To the reader: each result here is what a machine-learned model estimates the named functional would give, not a calculation or measurement. Some random noise has been added.

ML-predicted HSE06 predicts the interstitial binding energy (relative to the existing neutral cluster and a distant neutral interstitial, positive if bound) for the Cu interstitial added to the dopant-decorated vacancy Al2V in silicon to be 2.9 eV.
Modelling a substitutional Te atom at the plane of contact between TiGa3 and Si(001) (remark: an idealized interface) with ML-predicted r2SCAN, one finds that the best-site segregation energy (interface minus semiconductor interior) is -1.6 eV.
Within ML-predicted r2SCAN+rVV10, the film-substrate work of separation (including relaxation, with the impurity remaining on the surface where it is more stable) for Cr(110) in contact with KCl(110) (rock salt structure) across an interface containing a sheet density of 2.7e14 C atoms per cm² (remark: this method failed a lab check: a work of adhesion's change between two substrates) comes to 0.64 J/m2.
Next is NbB(010) (CrB structure) coated with TiN(001), with 10.8 atoms/nm² of Al at the boundary (remark: this method has passed no lab check, and failed one on pairs that react), where ML-predicted r2SCAN+rVV10 puts the relaxed work of separation at 1.47 J/m².
Using ML-predicted r2SCAN, we find that the interfacial segregation energy (energy at the preferred interface site, taking the semiconductor interior as zero) for the HfOs/Si(110) heterointerface hosting substitutional Te on the Si site (remark: an idealized interface) is about -1.6 eV.
Turning to Cd on the Si sublattice and Cu at a site normally held by Si side by side in SiGe (F-43m), the ML-predicted HSE06 pair stabilization energy (energy saved by combining two neutral defects into a neutral complex) amounts to about 0.8 eV.
Here the binding energy (separated minus paired, all defects neutral) for an extra Zn atom between lattice sites adjacent to a single Zn atom replacing Ca in fluorite CaF2 is given by ML-predicted HSE06 as 1.9 eV.
Checked the ML-predicted r2SCAN segregation energy (energy change on moving the dopant from inside the semiconductor to its most stable interface site) for an extra Ag atom between lattice sites where amorphous HfO2 meets Si(001) (remark: an idealized interface; a learned potential made the glass) and got about -1.15 eV.
With the ML-predicted r2SCAN+rVV10 functional, the impurity-modified work of separation for V(110) on orthorhombic perovskite-type LaInO3(100) with 7.4 atoms of H per square nanometre trapped beneath the film (remark: this method failed a lab check: a work of adhesion's change between two substrates) works out to 2.8 J/m2.
If you need the interstitial binding energy (relative to the existing neutral cluster and a distant neutral interstitial, positive if bound) for the complex formed when interstitial Cu joins the dopant-decorated vacancy Sn2V in Ge, ML-predicted HSE06 gives about 2.53 eV.
Evaluating the pairwise binding energy for a pair of adjacent defects in BeO (P63mc) comprising Se substituting for O and substitutional Br on the O site (remark: all defects neutral) with ML-predicted HSE06 gives -0.78 eV.
Here the complex binding energy (sum of the two neutral formation energies minus that of the neutral pair) for a complex of one Zn atom in an interstitial position and As occupying one Si site at nearest-neighbour separation in silicon is given by ML-predicted HSE06 as 0.3 eV.
ML-predicted HSE06 | a single Ru atom replacing Ge directly beside a single Ba atom replacing Ge in SiGe, ordered as zinc blende (the real alloy is random) | defect binding energy (pair and separate parts all uncharged, positive means bound) | 1.3 eV
